TaW2N5 (space group P3)
functional: ML-DFT (r2SCAN)
ratio of bulk modulus to shear modulus: 1.67

FrHS2O7 (space group #114)
functional: ML-DFT (r2SCAN)
ratio of bulk modulus to shear modulus: 2.28

Ti2CoPt9 (space group P4/mmm)
functional: ML-DFT (r2SCAN)
ratio of bulk modulus to shear modulus: 2.32

K3VO4 (space group #44)
functional: ML-DFT (r2SCAN)
ratio of bulk modulus to shear modulus: 2.95

Zr3Al5RuPt6Rh3 (space group #129)
functional: ML-DFT (r2SCAN)
ratio of bulk modulus to shear modulus: 2.42

Sm(HGeO2)3 (space group #160)
functional: ML-DFT (r2SCAN)
ratio of bulk modulus to shear modulus: 2.51

Y3MgZn2Sn4AsIr5 (space group #38)
functional: ML-DFT (r2SCAN)
ratio of bulk modulus to shear modulus: 2.88

MnHfFe2O6 (space group #1)
functional: ML-r²SCAN+U
ratio of bulk modulus to shear modulus: 2.42

Ta3In2Ga6C4 (space group #63)
functional: ML-DFT (r2SCAN)
ratio of bulk modulus to shear modulus: 1.85

BiFeLu2O6 (space group #146)
functional: ML-r²SCAN+U
ratio of bulk modulus to shear modulus: 2.34

Pd4RhNi (space group #123)
functional: ML-DFT (r2SCAN)
ratio of bulk modulus to shear modulus: 2.51

CaSc3Pt4 (space group R-3m)
functional: ML-DFT (r2SCAN)
ratio of bulk modulus to shear modulus: 2.77

LaPt2Zn2 (space group I4/mmm)
functional: ML-DFT (r2SCAN)
ratio of bulk modulus to shear modulus: 4.82

Zr12Mg3Ti (space group P4/mmm)
functional: ML-DFT (r2SCAN)
ratio of bulk modulus to shear modulus: 1.98

MgZnAs2 (space group #30)
functional: ML-DFT (r2SCAN)
ratio of bulk modulus to shear modulus: 1.96

KAg2Gd2O4 (space group #14)
functional: ML-r²SCAN+U
ratio of bulk modulus to shear modulus: 2.98

V2Cr4Ir5Pt5 (space group #166)
functional: ML-DFT (r2SCAN)
ratio of bulk modulus to shear modulus: 1.92

TaLiCoAl (space group #119)
functional: ML-DFT (r2SCAN)
ratio of bulk modulus to shear modulus: 1.52

BaFeZn (space group #129)
functional: ML-r²SCAN+rVV10
ratio of bulk modulus to shear modulus: 2.17

BaSe2 (space group #15)
functional: ML-r²SCAN+rVV10
ratio of bulk modulus to shear modulus: 2.53

MgNi5 (space group #191)
functional: ML-DFT (r2SCAN)
ratio of bulk modulus to shear modulus: 2.03

SrPt4P3 (space group #123)
functional: ML-DFT (r2SCAN)
ratio of bulk modulus to shear modulus: 4.29

CaBi5Ir2 (space group Immm)
functional: ML-DFT (r2SCAN)
ratio of bulk modulus to shear modulus: 3.79

Sc3Co2Al (space group #123)
functional: ML-DFT (r2SCAN)
ratio of bulk modulus to shear modulus: 1.46